Estimates, from a fitted model

For each compound: ML-estimated lattice constant c [angstroms]; ML-estimated hardness H [GPa]; ML-estimated atomic volume [Å^3]
Sr2MnAlO4.67F1.33 [P4/mmm] = 12.17 8.9 11.86
NaCo0.9Ni0.1O2 [R-3m] = 18.57 8.1 9.58
Ce3Sn2CF3 [R3] = 12.22 4.15 20.8
CsLu3F10 [P6_3mc] = 10.17 2.77 14.98
TbGaO2 [P4/nmm] = 11.77 5.5 14.83
Hf2Mn3Ag9P7 [P-6] = 4.427 2.85 16.96
La3C6N11 [P4bm] = 7.97 5.5 14.13
ScH3S3O6 [R-3c] = 11.45 2.85 12.91